Estimated by a model fitted to DFT

Fm-3m Al(111) on P63/mmc NiAs(10-10)
functional: ML-r2SCAN+rVV10
work of separation: 1.64 J/m²

Fm-3m GdSb(100) on P6/mmm ScB2(10-11)
functional: ML-r2SCAN+rVV10
work of separation: 1.58 J/m²

Li(110) on Sr-ended SrVO3(001) (cubic perovskite structure)
functional: ML-r2SCAN+rVV10
remark: this method has passed no lab check, and failed one on pairs that react
work of separation: 0.9 J/m²

tetragonal TaMoN (001) covered by cubic BaNbO3 (100)
functional: ML-r2SCAN+rVV10
work of separation: 1.52 J/m²

cubic CdTe (110) covered by palmierite-type Ba3V2O8 (01-12)
functional: ML-r2SCAN+rVV10
work of separation: 0.38 J/m²

pyrochlore Bi2Ir2O7 (100) covered by tetragonal Cr5B3 (001)
functional: ML-r2SCAN+rVV10
work of separation: 4.14 J/m²

cubic CsAu (110) covered by tetragonal Ta3B2 (100)
functional: ML-r2SCAN+rVV10
remark: this method failed a lab check: work of separation
work of separation: 1.46 J/m²

P21212 Pd7Se4(100) on Cmc21 Ge2ON2(110)
functional: ML-r2SCAN+rVV10
remark: this method failed a lab check: work of separation
work of separation: 1.63 J/m²

hexagonal Hf (10-11) covered by CsCl-type HoHg (100)
functional: ML-r2SCAN+rVV10
work of separation: 2.93 J/m²

P-AuBr (001) covered by B27-TiB (101)
functional: ML-r2SCAN+rVV10
remark: this method failed a lab check: work of separation
work of separation: 2.62 J/m²

B2 YAg (110) covered by hexagonal MoC (10-10)
functional: ML-r2SCAN+rVV10
work of separation: 3.39 J/m²

Rh(001) on ZnTiO3(0001) (ilmenite structure)
functional: ML-r2SCAN+rVV10
remark: this method failed a lab check: a work of adhesion's change between two substrates
work of separation: 1.56 J/m²

I4/mmm MoSi2(001) on I4/mmm TiH2(101)
functional: ML-r2SCAN+rVV10
work of separation: 2.39 J/m²

orthorhombic BaI2 (100) covered by rhombohedral LaCuO3 (01-12)
functional: ML-r2SCAN+rVV10
remark: this method failed a lab check: work of separation
work of separation: 0.46 J/m²

cubic HfRu (100) covered by antifluorite Ir2P (111)
functional: ML-r2SCAN+rVV10
work of separation: 5.03 J/m²

tetragonal SnO (001) covered by hexagonal VB2 (10-11)
functional: ML-r2SCAN+rVV10
remark: this method failed a lab check: work of separation
work of separation: 1.09 J/m²